Ba0.5Sr0.5Zr0.25Hf0.75O3/SrHfO3 on KNbO3(001) by an ML model of a dielectric-dependent hybrid + SOC (remark: this method failed a lab check) => Ev(first layer) - Ev(second layer) 0.03 eV